Neural-network predictions for materials that may not exist (not calculations).

ML-DD-r2SCANH with spin-orbit coupling predicts that Ag₂CsS₃SeV in Ama2 has an offset of the lowest direct gap above the band gap computed with DD-r²SCANH of 0.168 eV. ML-r²SCAN predicts that MgNbNi₂Sn₂ in R3m has a dielectric loss factor ε″ at 633 nm wavelength of 19.1.